Properties predicted by machine learning for real and hypothetical materials.

Task: estimate the ML-HSE06 result for ZnGa2Te2S2 in P1, triclinic.
Answer: high-frequency dielectric constant ε_∞ 6.9